Output of a DFT surrogate.

CaNi2As2 in I4/mmm / ML-PBEsol / phonon-limited resistivity at 300 K 23.2 μΩ cm
Cu16 Pr7 Pt2 Zn7 in P6/m / ML-PBEsol / phonon-limited resistivity at 300 K 75 μΩ cm
LaAu4Cd2 in I4/mmm / ML-r2SCAN / phonon-limited resistivity at 300 K 19.7 μΩ cm
Li2YMg6Zn3Pb in P3m1 / ML-r2SCAN / phonon-limited resistivity at 300 K 20.8 μΩ cm
YZrOs4 in P63mc / ML-PBEsol / phonon-limited resistivity at 300 K 116 μΩ cm
Mg7 Sn4 Sr3 in C2/m / ML-r2SCAN / phonon-limited resistivity at 300 K 60 μΩ cm
Fe4 Os1 Zr1 in Cmmm / ML-r2SCAN / phonon-limited resistivity at 300 K 27.7 μΩ cm
pentatitanium trisilicide in P2_1/m / ML-r2SCAN / phonon-limited resistivity at 300 K 62 μΩ cm